Learned estimates of DFT results

[ML-r2SCAN] cubic double perovskite strontium aluminum niobate: electronic permittivity by r2SCAN = 4.25
[ML-r2SCAN+rVV10] ScAsS3 (Pnma): hole mass = 1.33 m_e
[ML-r2SCAN+rVV10 with HSE06 band edges] NaCl (110) [Fm-3m] deposited on HfZrO4 (001) [P21] [ferroelectric hafnia (100)]: valence offset (film less substrate) = -0.34 eV
[ML-r2SCAN+rVV10] amorphous B42N28H30 at 2.031 g/cm³ (remark: a learned potential made the glass): Young's modulus = 167 GPa
[ML-r2SCAN with hybrid band edges] 4H-SiC covered by a-Si0.8Zr0.2O2 (remark: a learned potential made the glass; this method failed a lab check): electron barrier = 2.38 eV
[ML-HSE06 + spin-orbit coupling] Ga0.25Al0.75Sb/Ga0.25In0.75As interface, pseudomorphic on InP(001) (remark: this method failed a lab check): electron barrier from the first layer into the second = -1.01 eV
[ML-HSE06 + spin-orbit coupling] InP/In0.9375Ga0.0625As0.1875P0.8125 interface, pseudomorphic on GaSb(001) (remark: this method failed a lab check): electron barrier from the first layer into the second = -0.09 eV
[ML-r2SCAN with HSE06 band edges] InGaP2 (110) covered by CaGe (remark: this method failed a lab check): electron barrier = 0.61 eV
[ML-r2SCAN+rVV10 with HSE06 band edges] NiBr2 (0001) [R-3m] deposited on Sr3V2O8 (0001) [R-3m]: valence offset (film less substrate) = -1.28 eV
[ML-r2SCAN+rVV10] film of NaF (100) [Fm-3m] on Y2C (10-14) [R-3m] (remark: this method failed a lab check): work of separation = 0.64 J/m²
[ML-r2SCAN] CsPH2SeO3 (P-1): static dielectric constant = 5.57
[ML-r2SCAN+rVV10 with HSE06 band edges] Nb2CS2–1L-BiOI interface (remark: this method failed a lab check): electron barrier = 0.89 eV
[ML-r2SCAN] SrIn3Sn2Ge2Bi3 (P-1): predicted band gap = 0.00 eV
[ML-r2SCAN] Zr (zirconium) (P6/mmm), dilute-limit Cu incorporation: heat of solution from its element = 0.56 eV
[ML-r2SCAN] Sr3Ca4Ga3Ag3 (P31m): formation energy = -0.32 eV/atom
[ML-HSE06 + spin-orbit coupling] In0.4375Ga0.5625As0.625P0.375/Cd0.5Zn0.5Te interface, pseudomorphic on In0.5Al0.5As(001) (remark: this method failed a lab check): electron barrier from the first layer into the second = 0.83 eV
[ML-r2SCAN+rVV10] monolayer arsenene on TaC(100): unrelaxed work of separation = 0.93 J/m²
[ML-r2SCAN+U] MgMnGa2GeO8 (P2/c) (remark: without LO-TO splitting): highest zone-center phonon frequency = 775 cm-1
[ML-r2SCAN with hybrid band edges] SiGe3 covered by a-TaYO4 (remark: a learned potential made the glass; this method failed a lab check): electron barrier = 1.89 eV
[ML-PBEsol + spin-orbit coupling] Ba3Ag4In7 (C2/m): phonon-limited resistivity at 300 K = 65 μΩ cm
[ML-r2SCAN+rVV10] Hf (0001)–1L-SnS2 interface: unrelaxed work of separation = 8.51 J/m²
[ML-r2SCAN+rVV10] CdSb2F12 (P-1): bulk modulus = 23.5 GPa
[ML-r2SCAN] Zr4AlCu (P4/mmm): formation energy = -0.21 eV/atom
[an ML model of a dielectric-dependent hybrid + spin-orbit coupling] β-In0.5Al1.5O3/β-Al0.25In0.25Ga1.5O3 interface, pseudomorphic on β-AlGaO3(010) (remark: this method failed a lab check): electron barrier from the first layer into the second = -0.82 eV